Estimated by a model fitted to DFT

estimated HSE06 run on monoclinic HfO2, Fe_i-Fe_i complex finished: complex binding energy with E_F at the host's own trapped hole's level = -3.98 eV